Rough figures, taken from calculations and perturbed at random.

Estimated valence band lineup (film measured from the substrate) for Pmc21 AlInN2(010) [wurtzite (10-10)] on R-3 NaBiO3(0001) (approximate r²SCAN+rVV10 with HSE06 band edges): about 1.69 eV.
Method: approximate r²SCAN+rVV10 with HSE06 band edges; property: valence band lineup (film measured from the substrate); structure: F-43m GaAs(110) on Cmc21 ZrGeTe4(010); value: -0.11 eV.
As for the NaRhO₂ (10-14)/ZrCoBi (100) heterojunction, the valence band lineup (film measured from the substrate) with approximate r²SCAN+rVV10 with HSE06 band edges comes out at about -0.47 eV.
Approximate r²SCAN+rVV10 with HSE06 band edges | the Hg₂GeSe₄ (001)/Ba₃As₂O₈ (01-15) heterojunction | valence band lineup (film measured from the substrate) | 2.3 eV
At the approximate r²SCAN+rVV10 with HSE06 band edges level, the valence band lineup (film measured from the substrate) for the cubic GaN (110)/rhombohedral BaTiO₃ (11-20) heterojunction is about 2.0 eV.
Checked the approximate r²SCAN+rVV10 with HSE06 band edges valence band lineup (film measured from the substrate) for Cmcm La3TaO7(001) on F-43m AlSb(110) and got about -3.71 eV.
With exchange and correlation described by approximate r²SCAN+rVV10 with HSE06 band edges, the valence band lineup (film measured from the substrate) for Fddd Sc2S3(001) on F-43m InAs(110) is -1.18 eV.
Note that the approximate r²SCAN+rVV10 with HSE06 band edges valence band lineup (film measured from the substrate) for C2/m BiS2(110) on R3m MoS2(0001) is 0.9 eV.
